Values estimated by a neural network (not calculations)

crystal; theory; remark; hole barrier from the first layer into the second [eV]
Y0.5Bi0.5ScO3/LaLuO3 on PbSnO3(001); an ML model of a dielectric-dependent hybrid + SOC; this method failed a lab check; 0.4
PbTiO3/La0.5Y0.5Al0.25Sc0.75O3 on BiScO3(001); an ML model of a dielectric-dependent hybrid + SOC; this method failed a lab check; 1.1
β-In0.25Ga1.75O3/β-Al0.25In0.25Ga1.5O3 on β-Al0.75Ga1.25O3(001); an ML model of a dielectric-dependent hybrid + SOC; this method failed a lab check; 0.0
KxAg1−xNbO3 (x = 0.5)/CaSnO3 interface on BiInO3(001); an ML model of a dielectric-dependent hybrid + SOC; this method failed a lab check; 1.0
KTaO3/YxBi1−xGaO3 (x = 0.5) interface on La0.5Bi0.5ScO3(001); an ML model of a dielectric-dependent hybrid + SOC; this method failed a lab check; -0.8
LaGaO3/PbZrO3 interface on Ba0.5Pb0.5TiO3(001); an ML model of a dielectric-dependent hybrid + SOC; this method failed a lab check; -0.9
KNb0.75Sb0.25O3/LaGaO3 on NdScO3(001); an ML model of a dielectric-dependent hybrid + SOC; this method failed a lab check; -0.1
β-Al1.5In0.25Ga0.25O3/β-AlIn0.25Ga0.75O3 on β-Ga2O3(010); an ML model of a dielectric-dependent hybrid + SOC; this method failed a lab check; -0.1
PbSnO3/KTaO3 interface on SrSnO3(001); an ML model of a dielectric-dependent hybrid + SOC; this method failed a lab check; 0.5
β-(AlxGa1−x)2O3 (x = 0.75)/β-AlInxGa1−xO3 (x = 0.25) interface on β-Al0.5Ga1.5O3(−201); an ML model of a dielectric-dependent hybrid + SOC; this method failed a lab check; -0.4
LaScO3/BaTi0.75Ge0.25O3 on BaSnO3(001); an ML model of a dielectric-dependent hybrid + SOC; this method failed a lab check; -0.3
BiLuO3/BaxSr1−xHfO3 (x = 0.5) interface on SrSnO3(001); an ML model of a dielectric-dependent hybrid + SOC; this method failed a lab check; 1.4
LaScO3/AgNbO3 interface on KNbO3(001); an ML model of a dielectric-dependent hybrid + SOC; this method failed a lab check; -0.8
LaScxLu1−xO3 (x = 0.5)/PbSnxTi1−xO3 (x = 0.5) interface on PbHfO3(001); an ML model of a dielectric-dependent hybrid + SOC; this method failed a lab check; -0.5
KxAg1−xNbO3 (x = 0.5)/PbZrO3 interface on LaScO3(001); an ML model of a dielectric-dependent hybrid + SOC; this method failed a lab check; -0.5
Sr0.5Pb0.5Sn0.75Ti0.25O3/Ba0.5Pb0.5Zr0.5Ge0.5O3 interface on SrSn0.5Ti0.5O3(001); an ML model of a dielectric-dependent hybrid + SOC; this method failed a lab check; 0.2
NaSbO3/KTaO3 interface on K0.5Na0.5Ta0.75Nb0.25O3(001); an ML model of a dielectric-dependent hybrid + SOC; this method failed a lab check; -0.4
SrZrO3/KTaO3 on K0.5Na0.5Nb0.5Sb0.5O3(001); an ML model of a dielectric-dependent hybrid + SOC; this method failed a lab check; -0.1
β-(AlxIn1−x)2O3 (x = 0.75)/β-Ga2O3 interface on β-Al0.75In0.5Ga0.75O3(010); an ML model of a dielectric-dependent hybrid + SOC; this method failed a lab check; -0.3
BiScS3/PbTiO3 interface on SrTiO3(001); an ML model of a dielectric-dependent hybrid + SOC; this method failed a lab check; -0.4
BaxSr1−xTiO3 (x = 0.5)/CaZrxTi1−xO3 (x = 0.75) interface on Sr0.5Pb0.5SnO3(001); an ML model of a dielectric-dependent hybrid + SOC; this method failed a lab check; 0.7
SrxCa1−xTiO3 (x = 0.5)/NaSbO3 interface on Ba0.5Sr0.5TiO3(001); an ML model of a dielectric-dependent hybrid + SOC; this method failed a lab check; 0.9
β-Al1.25In0.5Ga0.25O3/β-AlxIn1−xGaO3 (x = 0.5) interface on β-Al0.5Ga1.5O3(001); an ML model of a dielectric-dependent hybrid + SOC; this method failed a lab check; -0.3
β-AlxIn1−xGaO3 (x = 0.5)/β-Al0.25In0.25Ga1.5O3 interface on β-Ga2O3(−201); an ML model of a dielectric-dependent hybrid + SOC; this method failed a lab check; 0.3